| crystal | symmetry | method | imaginary part of the dielectric constant due to interband transitions at 1 eV |
|---|---|---|---|
| tetragonal intermetallic MgSc4Ba5 | P4/mmm, No. 123 | ML-r2SCAN meta-GGA | 28 |